# Approximate values from a learned model for possibly hypothetical materials

## Zn₃Ag₄ in P6/mmm, No. 191
ML-DFT (r2SCAN) results
imaginary part of the interband dielectric function at 0.5 eV: 65

## Ce₄Mn₄Sb₃MoO₂₄ in P1, No. 1
ML-r²SCAN+U results
magnetization: 0.385 T

## Zr₅Ru₄Au in P4/mmm, No. 123
ML-DFT (r2SCAN) results
reflectivity at 450 nm: 46.5 %

## Hf₆NiGe₂ in P-62m, No. 189
ML-DFT (r2SCAN) results
cohesive energy per atom: 6.22 eV atom⁻¹

## Dy4SnS2 in Cmcm
ML-DFT (r2SCAN) results
lowest bare plasma energy over all polarisations: 1.92 eV

## TcMn₂C in P6₃/mmc, No. 194
ML-DFT (r2SCAN) results
ρλ: 16.5 ×10⁻¹⁶ Ω m²

## Gd5Ge2BO13 in Pm, neutral O vacancy
ML-DFT (r2SCAN) results
change in total supercell magnetisation on introducing a vacancy: 0.000 μ_B

## Ca3Ru4Ge4 in I-43m
ML-DFT (r2SCAN) results
Θ_D: 334 K

## C7H8NaTcO3 in P21/c
ML-r²SCAN+SOC results
spin splitting of the valence band: 0.00 meV

## ErSc₂ in P6₃/mmc, No. 194
ML-DFT (r2SCAN) results
ρλ: 21.7 ×10⁻¹⁶ Ω m²

## MgAsNbAg in P4mm
ML-DFT (r2SCAN) results
D(E_F): 0.408 per eV per atom

## Ho₂In in P6₃/mmc, No. 194
ML-DFT (r2SCAN) results
C12: 48 GPa

## SiAs₂CSe₂ in P-3m1, No. 164
ML-r²SCAN+rVV10 results
crystal density: 4.81 g/cm³

## Pt₅Tl₄C₄ in P-3m1, No. 164
ML-DFT (r2SCAN) results
cohesive energy per atom: 5.19 eV atom⁻¹

## BaCu2SnSe4 in I222
ML-r²SCAN+SOC results
conduction band spin splitting parameter α_c: 0.0941 eV Å

## TiAl₃Se₆ in I-4m2, No. 119
ML-DFT (r2SCAN) results
K/μ: 1.96